Rough figures, taken from calculations and perturbed at random.

What does approximate r2SCAN meta-GGA give for the migration energy in the (0 0 1) plane of Na migration by the interstitial mechanism in WSe2 (P63/mmc, bulk 2H, charge +1) (remark: r2SCAN's barrier changed by -0.11 eV from the smaller supercell to the larger, so it may not be converged in the cell's size)? 1.61 eV.
Within the approximate r2SCAN+rVV10 with HSE06 band edges approximation, the valence-band offset (BeSe minus Rb2PtC2) for BeSe(110) on top of Rb2PtC2(10-10) takes the value -2.9 eV.
In the approximate r2SCAN (VASP, relaxed, force limit: 0.01) description of Ga-doped a-Ti0.50(Si,Ge)0.50/Si0.5Ge0.5 contact sample 14 (dopant on Si site 1, plane 4, coordination: 2 Ge + 2 Si), the E_seg relative to the bulk is -0.1 eV.
For Se in place of Ge or Si at the interface of Ge on Si(111) (1.95×10¹⁴ per cm²), the approximate HSE06 hybrid DFT segregation energy relative to bulk germanium is -0.1 eV.
Within approximate HSE06 hybrid DFT, the complex binding energy for neutral pair from neutral constituents (energy cost of separating the pair) for the Sn(Hf)–V(Hf) pair in baddeleyite-type HfO2 (remark: the host may rearrange around Sn_Hf–v_Hf(0); Sn_Hf–v_Hf can rearrange into a lower defect; the host may rearrange around v_Hf(0)) comes to about -0.18 eV.
The approximate r2SCAN with HSE06 band edges barrier height ΦBn for the VPt2/Ge(001) interface (remark: this method failed its lab check) is 0.67 eV.
For the barrier height ΦBp of the YGa/AlGaN2(10-10) interface (remark: this method failed its lab check), approximate r2SCAN with HSE06 band edges yields about 1.91 eV.
